Output of a DFT surrogate for real and hypothetical materials:

We ran ML-HSE06 + SOC on the In0.375Al0.625P–In0.0625Ga0.9375As heterointerface grown on AlP0.75Sb0.25(001) (remark: this method failed a lab check) and found that its conduction band step from In0.375Al0.625P to In0.0625Ga0.9375As is -0.11 eV.
When the In0.1875Ga0.8125Sb–GaAs0.4375Sb0.5625 heterointerface grown on GaSb(001) is calculated with ML-HSE06 + SOC (remark: this method failed a lab check), the valence band step from GaAs0.4375Sb0.5625 to In0.1875Ga0.8125Sb is 0.14 eV.
When the tetragonal CuAu(001)/cubic GaAs(110) interface is calculated with ML-r2SCAN+rVV10 (remark: this method failed a lab check), the work per unit area to separate the interface into two free surfaces is 1.96 J/m2.
We ran ML-DFT (r2SCAN) on orthorhombic Al2ZrFe3 (space group Cmmm) and found that its incompressibility is 115 GPa.
When a lithium monovacancy (V_{Li}) in tetragonal Li2InAlSe4 (space group I-4) is calculated with ML-r2SCAN+rVV10 with HSE06 band edges (remark: further charges may be stable), the (0/-) defect level above the top of the valence band is 0.79 eV.
When the (001) surface of Ba2RhIn (space group Cm) is calculated with ML-r2SCAN+rVV10, the work function Φ is 2.43 eV.
When triclinic Sr2GdYSi2N6 (space group P-1) (temperature: 300 K) is calculated with ML-DFT (r2SCAN), the lattice contribution to thermal conductivity in the isotopically pure limit is 3.00 W m-1 K-1.
When hexagonal La3AgGeSe7 (space group P6_3) is calculated with ML-r2SCAN+rVV10, the estimated band-gap energy is 1.72 eV.